Surrogate-model predictions

* germanium-I, O in an interstitial position paired with a substitutional vanadium dopant: ML-predicted HSE06 hybrid DFT E_bind for neutral defects (positive if bound) 0.65 eV